{"compound": "Sr₂H₃I", "space_group": "P3̄m1", "method": "ML-r2SCAN meta-GGA", "electron band mass [m_e]": 0.6}
{"compound": "Mg(0001) on Al2O3(100) (β-gallia structure)", "method": "ML-r2SCAN+rVV10", "remark": "this method failed a lab check", "separation work [J m⁻²]": 0.3}
{"compound": "NiBe₂", "space_group": "Cmcm", "system": "(001) surface plane", "method": "ML-r2SCAN meta-GGA", "specific surface energy [J m⁻²]": 2.4}
{"compound": "trigonal Pr₂O₂Se(0001)/tetragonal BaNb₄O₆(001) interface", "method": "ML-r2SCAN+rVV10", "remark": "this method failed a lab check", "ideal work of separation (W_sep) [J m⁻²]": 1.3}
{"compound": "Im-3m Ta(110) on Fm-3m SrO(100)", "method": "ML-r2SCAN+rVV10 with HSE06 band edges", "remark": "this method failed a lab check", "electron barrier height [eV]": 0.4}
{"compound": "Ge24N31H", "space_group": "R3m", "method": "ML-r2SCAN meta-GGA", "enthalpy of formation [eV per atom]": -0.1}
{"compound": "Mg(0001) contact to monolayer h-BN", "method": "ML-r2SCAN+rVV10", "unrelaxed work of adhesion [J m⁻²]": 0.2}
{"compound": "tetragonal LaCuOS(001) covered by cubic Ca(100)", "method": "ML-r2SCAN+rVV10 with HSE06 band edges", "remark": "this method failed a lab check", "electron barrier height [eV]": 1.0}
{"compound": "AlSb/In₀.₃₇₅Ga₀.₆₂₅As₀.₂₅P₀.₇₅ grown on GaAs(001)", "method": "ML-HSE06 with spin–orbit coupling", "remark": "this method failed a lab check", "barrier height for electrons going from AlSb to In₀.₃₇₅Ga₀.₆₂₅As₀.₂₅P₀.₇₅ [eV]": 0.1}
{"compound": "KLi2LaSb2", "space_group": "P-3m1", "method": "ML-r2SCAN+rVV10", "electron band mass [m_e]": 0.7}
{"compound": "ScAs3S6", "space_group": "P31", "system": "temperature: 300", "method": "ML-r2SCAN+rVV10", "isotropic average of the lattice thermal conductivity tensor at 300 K without isotopic disorder (phonon Boltzmann equation, r2SCAN meta-GGA) [W/m-K]": 1.6}
{"compound": "Hf₄RhAu₃", "space_group": "Pm", "method": "ML-r2SCAN meta-GGA", "shear modulus [GPa]": 44}
{"compound": "Ge/MgS₁₋ₓSeₓ (x = 0.5625) grown on In₀.₁₂₅Al₀.₈₇₅As(001)", "method": "ML-HSE06 with spin–orbit coupling", "remark": "this method failed a lab check", "barrier height for holes going from Ge to MgS₀.₄₃₇₅Se₀.₅₆₂₅ [eV]": 2.4}
{"compound": "rock-salt NaH(100) grown on cubic BaSnO₃(110)", "method": "ML-r2SCAN+rVV10 with HSE06 band edges", "barrier height for holes going from NaH to BaSnO₃ [eV]": 1.8}
{"compound": "In₀.₄₃₇₅Al₀.₅₆₂₅As₀.₂₅P₀.₇₅/GaP grown on Al₀.₁₂₅Ga₀.₈₇₅P(110)", "method": "ML-HSE06 with spin–orbit coupling", "remark": "this method failed a lab check", "barrier height for electrons going from In₀.₄₃₇₅Al₀.₅₆₂₅As₀.₂₅P₀.₇₅ to GaP [eV]": 0.7}
{"compound": "Y₂SeF₄", "space_group": "R3̄m", "method": "ML-G0W0 with spin-orbit coupling", "estimated band gap E_g [eV]": 5.2}
{"compound": "interface between TiAl(101) and rock salt-type SrO(110)", "method": "ML-r2SCAN+rVV10 with HSE06 band edges", "electron barrier height [eV]": 0.7}
{"compound": "Ag₂Mo₂O₇", "space_group": "P2₁/c", "system": "Mo on the Ag site", "method": "ML-DD-RSH-CAM", "remark": "further charges may be stable", "E(+1/0) - E_VBM [eV]": 3.1}
{"compound": "ZnBe₂O₃", "space_group": "Pnma", "method": "ML-r2SCAN meta-GGA", "isotropic average of the lattice thermal conductivity tensor at 300 K without isotopic disorder (phonon Boltzmann equation, r2SCAN meta-GGA) [W/m-K]": 27}
{"compound": "tetragonal ScPO₄(100) grown on orthorhombic MgB₄(100)", "method": "ML-r2SCAN+rVV10 with HSE06 band edges", "barrier height for holes going from ScPO₄ to MgB₄ [eV]": -5.4}
{"compound": "Sc₃TaC₄", "space_group": "Cmmm", "method": "ML-r2SCAN meta-GGA", "ω_p [eV]": 4.7}
{"compound": "Co(101̄0) contact to monolayer arsenene", "method": "ML-r2SCAN+rVV10", "unrelaxed work of adhesion [J m⁻²]": 2.0}
{"compound": "NiNbIrAl", "space_group": "F4̄3m", "method": "ML-HSE06 hybrid DFT", "estimated band gap E_g [eV]": 0.0}
{"compound": "YSbBr₃", "space_group": "P2₁/m", "system": "Se on the Br site, optimal growth conditions for forming the defect", "method": "ML-r2SCAN+rVV10 with HSE06 band edges", "remark": "further charges may be stable", "ΔH_f (E_F = E_VBM + E_g/2) [eV]": 0.3}
{"compound": "Hf₀.₃₅Ta₀.₂₇Ti₀.₂₃La₀.₁₅O₂.₀₆ glass", "method": "ML-r2SCAN+rVV10", "remark": "a learned potential made the glass", "Young's modulus of elasticity [GPa]": 113}
{"compound": "HfTiO4", "space_group": "P2/c", "system": "O vacancy", "method": "ML-HSE06 hybrid DFT", "remark": "further charges may be stable", "E(+1/0) - E_VBM [eV]": 4.1}
{"compound": "SiAlOxNy glass (Si:Al = 72:28, O:N = 50:50)", "method": "ML-r2SCAN with HSE06's shift", "remark": "a learned potential made the glass; this method failed a lab check", "estimated Tauc bandgap E_g [eV]": 5.2}
{"compound": "Ti₂ZnIn₆Cu₉", "space_group": "P3̄m1", "method": "ML-r2SCAN meta-GGA", "bulk modulus K [GPa]": 111}
{"compound": "InₓGa₁₋ₓP (x = 0.75)/AlAs₁₋ₓSbₓ (x = 0.5625) grown on InP(001)", "method": "ML-HSE06 with spin–orbit coupling", "remark": "this method failed a lab check", "barrier height for electrons going from In₀.₇₅Ga₀.₂₅P to AlAs₀.₄₃₇₅Sb₀.₅₆₂₅ [eV]": 0.6}
{"compound": "RbLiPbF₆", "space_group": "P3̄1c", "method": "ML-r2SCAN+rVV10", "electron band mass [m_e]": 1.3}
{"compound": "MgRh–CdTe(001) interface", "method": "ML-r2SCAN with HSE06 band edges", "remark": "this method failed a lab check", "electron barrier height [eV]": 0.3}
{"compound": "interface between CoAl(110) and orthorhombic perovskite-type LaScO₃(010)", "method": "ML-r2SCAN+rVV10 with HSE06 band edges", "electron barrier height [eV]": 2.9}